Estimates, from a fitted model

Columns: ML-estimated linear thermal expansion coefficient [10⁻⁶/K]; ML-estimated formation enthalpy [eV/atom]; ML-estimated thermal conductivity κ [W/(m K)]; ML-estimated atomic volume Ω [Å^3]; ML-estimated Debye temperature [kelvin]
ZnSb₀.₅O₀.₅ 15.8 -0.78 13.3 17.53 234
yttrium lutetium manganese oxide (Y₀.₉₄Lu₀.₀₆MnO₃) 8.8 -3.03 3.06 12.13 508
intermetallic Cs₁.₁₃Rb₀.₈₇ 61.5 -0.06 21.1 102.4 45.3
BaGeGd₂WO₉ 7.4 -3.00 1.44 13.87 351
zinc nitride (Zn₃N) 17.7 0.02 19.2 13.75 321
MnAsO₀.₂S₀.₈ 14.2 -0.68 3.62 18.52 287
Ti₆AlSiB₄ 8.8 -0.79 26.5 12.32 726
yttrium zirconium sulfide (Y₂Zr₂S₇) 11.7 -2.07 1.19 21.6 337
lanthanum sulfide (La₀.₈₁S₀.₁₉) 11.4 -0.87 9.7 32.1 191
intermetallic HfPt₂Al 10.3 -1.14 16.8 16.39 231
I₂O₁₁S₆ (P2₁/m) 28.3 -1.02 2.53 18.83 187
Rb5S23Mo21 21.0 -0.87 2.36 21.6 231
Zr3AlBN 7.3 -1.14 19.1 15.34 515